Y2ScZrN4 (P63/mmc)
functional: ML-r2SCAN meta-GGA
shear modulus μ: 141 GPa

Cu2 Hf2 Sc2 Zn9 (C2/m, #12)
functional: ML-r2SCAN meta-GGA
shear modulus μ: 59 GPa